# Surrogate-model predictions for possibly hypothetical materials (not first-principles results)

Formula  Space group  Functional  max. plasma freq. [eV]
orthorhombic CaHf₂N₄Ti  Imma, orthorhombic  ML-r2SCAN meta-GGA  5.04
trigonal Fe₃Hf₄Mn  P3̄1m, trigonal  ML-r2SCAN meta-GGA  3.84
PtAl2Sn4  R-3m  ML-r2SCAN meta-GGA  5.84
orthorhombic CFe₇Ta  Cmmm, orthorhombic  ML-r2SCAN meta-GGA  3.46